Rough figures, taken from calculations and perturbed at random.

For Mg incorporated on Ge or Si sites at the boundary between the Si₀.₇₅Ge₀.₂₅ layer and the underlying Si(110) (1.19×10¹⁴ per cm²) (remark: another sort of site lies lower; the alloy is an ordered stand-in), the E(solute at interface) − E(solute in bulk Si₀.₇₅Ge₀.₂₅) expected from approximate DFT-HSE06 is about 0.07 eV.
With the approximate DFT-HSE06 functional, the pairing energy for neutral pair from neutral constituents (positive = bound) for a Ca atom occupying a Ga lattice site next to a F atom occupying an O lattice site in β-Ga₂O₃ works out to 3.85 eV.
According to approximate DFT-r2SCAN, the metastable (2+/+) CTL above the VBM for a S atom occupying a P lattice site next to a Te atom occupying a P lattice site in GaP equals 1.88 eV.
The table lists the approximate DFT-HSE06 pairing energy for Fermi energy at the conduction band edge (positive = bound) for a substitutional In atom next to an interstitial F atom in Ge as about -0.05 eV.
Note that the approximate DFT-r2SCAN solute energy difference (germanium interior minus silicon interior) for S_Ge or S_Si at the Ge/Si(110) interface (1.59×10¹⁴ per cm²) is -0.1 eV.
If you need the activation barrier for 3D migration (upper bound) for interstitial Sn diffusion in HfO₂ (P2₁/c, No. 14, monoclinic, charge state 0), approximate DFT-r2SCAN gives about 2.4 eV.
Next is a TiNi₂Ga contact to diamond (111) (remark: this method failed its lab check), where approximate r²SCAN with HSE06 band edges puts the p-SBH at 0.86 eV.
Our approximate HSE06 (VASP, unrelaxed, k points: 4) estimate of the segregation energy ΔE_seg vs. bulk for As for Ge in plane 3 (site 1, with 4 Ge as neighbours) at a contact of amorphous Ti0.50Ge0.50 on Ge, sample 2 is about -0.6 eV.
In this work, the E(solute at interface) − E(solute in bulk Si₀.₇₅Ge₀.₂₅) for Li in an interfacial interstitial site of the Si-on-Si₀.₇₅Ge₀.₂₅(001) heterostructure (1.66×10¹⁴ per cm²) (remark: the alloy is an ordered stand-in) at the approximate DFT-r2SCAN level is -0.05 eV.
The approximate r²SCAN+rVV10 with HSE06 band edges functional places the valence band lineup (PtSe₂ measured from GeS) for 1L-GeS/1L-PtSe₂ (remark: this method failed a lab check: barrier for holes) at -0.38 eV.
Estimated pairing energy for neutral pair from neutral constituents (positive = bound) for a substitutional Sn atom next to an interstitial Co atom in Si (approximate DFT-HSE06): 0.25 eV.
Our approximate PBE0 estimate of the (-/3-) CTL above the VBM for a vacancy on the Si sublattice next to an interstitial H atom in β-Si₃N₄ (remark: the host may rearrange around v_Si–H_i(-1)) is about 2.9 eV.
At the approximate DFT-HSE06 level, the metastable (7+/6+) CTL above the VBM for a C atom occupying an O lattice site next to a Si atom occupying an Al lattice site in α-Al₂O₃ (R3̄c, No. 167) (remark: the host may rearrange around C_O–Si_Al(+7); C_O–Si_Al(+7) may not be converged) is about 1.42 eV.
Based on approximate r²SCAN with HSE06 band edges, the p-SBH for Ru3Zr on amorphous Al2O3 (remark: a learned potential made the glass; doubtful) is estimated at 4.5 eV.
In this work, the W_sep for cubic SrZrO₃ (100) covered by rhombohedral Ba₃As₂O₈ (0001) at the approximate r²SCAN+rVV10 level is about 0.79 J m-2.
Checked the approximate DFT-HSE06 pairing energy for neutral pair from neutral constituents (positive = bound) for F on O's site next to interstitial O in HfO2 (Pca21) (remark: the host may rearrange around F_O–O_i(0)) and got 3.4 eV.
With exchange and correlation described by approximate DFT-HSE06, the pairing energy for V_Al³⁻ + V_O²⁺ → (V_Al-V_O)⁻ (positive = bound) for a vacancy on the Al sublattice next to a vacancy on the O sublattice in α-Al₂O₃ (remark: v_Al can rearrange into a lower defect) is 2.95 eV.
The approximate DFT-r2SCAN number for the free energy of grain boundary segregation of N dissolved in Pt at 800 K is about -0.10 eV.
